A fitted model's guesses for possibly hypothetical materials (not first-principles results)

Within ML-DFT (r2SCAN), La3Y4GaO12 (Pnma) is found to have an αV/3 at room temperature of 8.2 ×10⁻⁶ K⁻¹.
YLu2O4Cl (P4/mmm) was studied in ML-DFT (r2SCAN), where its estimated electronic band gap equals 4.11 eV.
bismuth orthoniobate (P3121) was studied in ML-r2SCAN+U, where its estimated electronic band gap equals 4.04 eV.
Mg4PZn3 (Pmma) was studied in ML-DFT (r2SCAN), where its enthalpy of formation equals -0.18 eV atom⁻¹.